YCr(PO₄)₂ [P3̄m1]; ML-r2SCAN+U; predicted band gap: 3.41 eV
amorphous SiO2/HfO2 with an oxide layer of 75% Te and 25% Y; ML-DFT (r2SCAN) (remark: a learned potential made the glass; this method failed a lab check; the HfO2 is largely crystalline); threshold shift: -0.692 V
amorphous As29Ge19Te52; ML-r2SCAN+D3 (remark: a learned potential made the glass); formation energy: 0.09 eV/atom
film of Zr₂Ag on BAs(001); ML-r2SCAN with HSE06 band edges (remark: this method failed a lab check); electron barrier: 1.01 eV
ZnGeSbP [Cc], antimony vacancy (VSb); ML-hybrid DFT (HSE06) (remark: further charges may be stable); transition level above valence band (0/-1): 0.27 eV
Ti₇TaN₈ [Fm3̄m]; ML-DFT (r2SCAN); phonon-limited resistivity at 300 K: 22.9 μΩ cm
Y₈TeSe₁₀O [P2₁/c]; ML-r2SCAN+rVV10; predicted band gap: 1.51 eV
La₉HgPt₇Rh₂₁ [I4mm]; ML-DFT (r2SCAN); formation energy: -0.64 eV/atom
Si0.4375Ge0.5625/Si0.96875Ge0.03125 on Si0.5Ge0.5(001); ML-HSE06 + SOC (remark: this method failed a lab check); electron barrier from the first layer into the second: -0.47 eV
MgCrH10C11O9 [P3m1]; ML-hybrid DFT (HSE06); static dielectric constant: 3.92
Sr₂Cu₃AlSn₄ [P4̄m2]; ML-DFT (r2SCAN); predicted band gap: 0.00 eV
ScSbTe3 [P2/m], Si on Sb's site; ML-r2SCAN+rVV10 with HSE06 band edges (remark: further charges may be stable); transition level above valence band (0/-1): 0.08 eV